## Al2GeS5 (space group Pnnm)
ML-DFT (r2SCAN) results
E_form: -0.9 eV/atom

## CoCr₃ (space group Im-3, no. 204)
ML-DFT (r2SCAN) results
E_form: 0.2 eV/atom